Formula  Space group  Theory  Remark  Result
SnMn$_8$Zr$_2$N$_9$ (100) surface  #141  ML-r²SCAN  -  H adsorption energy (r2SCAN) -0.4 eV
β-Al$_{1.25}$Ga$_{0.75}$O$_3$/β-Al$_{0.5}$Ga$_{1.5}$O$_3$ interface (substrate: β-AlGaO$_3$(010))  -  an ML model of a dielectric-dependent hybrid + spin-orbit coupling  this method failed a lab check  valence band offset E$_v$(β-Al$_{1.25}$Ga$_{0.75}$O$_3$) − E$_v$(β-Al$_{0.5}$Ga$_{1.5}$O$_3$) -0.2 eV